Estimates, from a fitted model

# ML-estimated room-temperature thermal conductivity [W/(m K)]; ML-estimated Young's modulus E [GPa]; ML-estimated bulk modulus [GPa]; ML-estimated modulus of rigidity [GPa]
Ir1 Rb1 Sb2 is 5.9 52 38.6 20.2
In1 Te2 is 0.74 34.8 26.5 13.3
Nd5Ni0.15Ir2.85 is 1.4 60 77 21.4
Ce0.9Y0.1O1.925 is 8 214 198 81
As1 P1 Si1 Zn1 is 12 127 86 50.0
Br10 O7 Si6 is 1.7 18.5 11.6 7.4
Mn3 Pb1 is 3.4 93 58 36.1
Zn0.27Mg0.73Se is 4.7 51 54 19.0
Ga1 Ni1 S7 Tl3 is 0.80 39.2 32.1 15.2
As2 Mg2 Sm1 is 4.9 103 56 43.4
Al1 Ho1 Se2 is 2.3 65 49.4 26.2
K3Pt2F11 is 1.5 35.6 28.4 14.1
KSrF3 is 3.2 57 43.7 22.8
MgCd2Sb2 is 1.3 42.7 42.8 16.4
Ce0.24La2Zr1.76O7 is 2.4 206 157 77
Bi2 S4 V1 is 0.9 58 42.8 23.7